Neural-network predictions for real and hypothetical materials (not simulated directly):

We ran ML-r²SCAN on Ag₂CLaS₂Y in R3m and found that its static dielectric constant is 23.0.

When the (13̄1) facet of C₂₀H₁₄ClNO₄ in P1̄ is calculated with ML-r²SCAN, the surface energy σ is 0.07 J m⁻².

When Ge₈La₃Ni₃ in Fm3̄m is calculated with ML-r²SCAN, the estimated energy band gap is 0.00 eV.

When amorphous 74.2SiO₂-19.5Li₂O-6.3B₂O₃ (mol%) is calculated with ML-r2SCAN with HSE06's shift (remark: a learned potential made the glass; this method failed a lab check), the estimated optical band gap E_g from the Tauc plot is 6.98 eV.

We ran ML-r2SCAN with HSE06 band edges on Cl on O's site in ZnGa2O4 in Imma (in the growth that favours it most) (remark: further charges may be stable) and found that its formation energy with the Fermi level at midgap is 1.03 eV.

We ran ML-r²SCAN on H₄Ni₈Pd₃V₉ in C2/c and found that its intrinsic resistivity at 300 K is 94 μΩ·cm.

We ran ML-r²SCAN on CuFRaS in P4/nmm (remark: without LO-TO splitting) and found that its highest Γ-point phonon frequency is 294 cm-1.

When a neutral Ba vacancy in BaAc2MnS5 in I4/mcm (Ba-rich) is calculated with ML-r²SCAN, the defect formation enthalpy ΔH_f is 6.91 eV.